According to ML-r²SCAN, Na5MnTePdRh3S9 (space group P-1) has an estimated E_gap of 0.5 eV.
At the ML-r²SCAN+U level, a neutral O vacancy defect in CuCd2O3 (space group Immm) (O-rich) shows an E_form of 2.2 eV.
According to ML-HSE, CrGa15Bi8B8 (space group R3m) has an estimated E_gap of 0.0 eV.
At the ML-RPBE level, the (111) surface of La2IrSn3 (space group Fmmm) shows a *OH adsorption energy ΔE from RPBE of -1.0 eV.
At the ML-r²SCAN+rVV10 level, Sr3B2S6 (space group C2/c) (at 300 K) shows a κ_lat without phonon-isotope scattering of 1.8 W/m·K.
According to ML-r²SCAN, Sr29W12Ta11N48 glass (at.%) (remark: a learned potential made the glass) has a mass density ρm of 6.7 g/cm^3.
At the ML-r²SCAN+rVV10 level, the YPt3(110) (Pm-3m)/Te3SeO8(001) (P-1) interface (remark: this method failed a lab check) shows an interface separation energy of 1.3 J/m2.
At the ML-r²SCAN level, the (11-1) surface of NaLa2RhO6 (space group P21/c) shows a WF of 4.4 eV.